Machine-learning estimates, not calculations

According to ML-estimated HSE06, the Ga_O-Y_Si complex in hafnon (HfSiO4) (remark: shallow levels aren't counted) has a +2/0 thermodynamic level (from VBM) of 3.24 eV.